Learned estimates of DFT results for real and hypothetical materials:

Task: estimate the ML-r2SCAN on a learned potential's paths result for B migration by the interstitial mechanism in HfZrNb4Al2B16 (P6/mmm) (path: the easiest).
Answer: barrier height for migration 0.94 eV

Task: estimate the ML-r2SCAN+rVV10 result for a bilayer of TcTe2 (remark: this method failed a lab check).
Answer: ideal work of separation 0.329 J/m^2

Task: estimate the ML-DFT (r2SCAN) result for the (111) facet of orthorhombic CsSc2O2(BO3) (Pbam, no. 55).
Answer: valence band maximum below the vacuum level 4.72 eV

Q: What does ML-r2SCAN+rVV10 give for the (211) surface of Hg2PbI2Br2 (F-43m)?
A: The surface energy σ is 0.18 J/m^2.

Task: estimate the ML model of a learned potential result for amorphous scandium lanthanum oxynitride (Sc0.85La0.15O0.93N0.38).
Answer: ρ_mass 4.35 g/cc

Q: What does ML-r2SCAN+rVV10 give for Mg(0001) on KTaO3(110) (cubic perovskite structure) (remark: this method failed a lab check)?
A: The work of separation W_sep is 0.95 J/m^2.

Q: What does ML-r2SCAN with HSE06's shift give for amorphous boron silicon zirconium oxynitride (B0.51Si0.37Zr0.12O1.205N0.36) (remark: a learned potential made the glass; this method failed a lab check)?
A: The estimated E_Tauc is 4.63 eV.

Q: What does ML-DFT (r2SCAN) give for hexagonal Y9Mn2Nb3Ge7C8 (P-6m2, no. 187)?
A: The shear modulus is 76 GPa.

Q: What does ML-HSE06 with spin-orbit coupling where it matters, over all directions give for La4GaIr3O12 (P-1)?
A: The electron effective mass is 1.41 m_0.

Task: estimate the ML-r2SCAN+D4 result for triclinic Sc2Te5O13 (P-1, no. 2).
Answer: shear modulus 37.7 GPa

Q: What does ML-DFT (r2SCAN) give for orthorhombic ruthenium monosilicide (Immm, no. 71)?
A: The bulk modulus B is 236 GPa.

Task: estimate the ML-r2SCAN+rVV10 with HSE06 band edges result for Sb (0001) on AlPO4 (10−12).
Answer: n-type SBH 2.64 eV

Q: What does ML-DFT (r2SCAN) give for monoclinic ZrHf3Rh6 (P2_1/m, no. 11)?
A: The unscreened plasma frequency is 2.57 eV.

Task: estimate the ML-hybrid DFT (HSE06) result for a native B interstitial (B_i) in orthorhombic MgB2C2 (Cmce, no. 64) (remark: further charges may be stable).
Answer: charge-state transition level (+/0) referenced to the VBM 0.92 eV

Q: What does ML-DFT (r2SCAN) give for amorphous silicon boron oxynitride (Si0.94B0.06O1.026N0.629) (remark: a learned potential made the glass)?
A: The static dielectric constant is 5.35.

Q: What does ML-hybrid DFT (HSE06) give for a Ni-on-Ga substitution (Ni_Ga) in monoclinic Ga4TiO8 (C2/m, no. 12) (remark: further charges may be stable)?
A: The charge-state transition level (+/0) referenced to the VBM is 1.12 eV.

Q: What does ML-DFT (r2SCAN) give for tetragonal Ca10Cu5W4MoO30 (I4/m, no. 87)?
A: The electron effective mass is 2.73 m_0.

Task: estimate the ML-DFT (r2SCAN) result for hexagonal Mn3Bi2Sb (P6_3/mmc, no. 194).
Answer: estimated energy band gap 0.00 eV

Task: estimate the ML-r2SCAN+rVV10 with HSE06 band edges result for the tetragonal CoGa3 (001)/cubic GaSb (110) contact (remark: this method failed a lab check).
Answer: n-type SBH 0.59 eV

Task: estimate the ML-r2SCAN+rVV10 with HSE06 band edges result for CuPd (110) on Li3PO4 (110).
Answer: n-type SBH 4.96 eV

Task: estimate the ML-DFT (r2SCAN) result for tetragonal BeGa2SnAs4 (I-42m, no. 121).
Answer: r2SCAN-calculated ε_inf 11.6

Task: estimate the ML-DFT (r2SCAN) result for Al4Tl2Zn6Cd2Te7S8 (P212121).
Answer: estimated energy band gap 1.75 eV

Task: estimate the ML-r2SCAN with HSE06 band edges result for Ga2AsSb (001) with a NbRh3 overlayer (remark: this method failed a lab check).
Answer: n-type SBH 0.20 eV

Q: What does ML-DFT (r2SCAN) give for tetragonal Ra6SrCu4SbAs4 (I4mm, no. 107)?
A: The room-temperature resistivity is 93 μΩ·cm.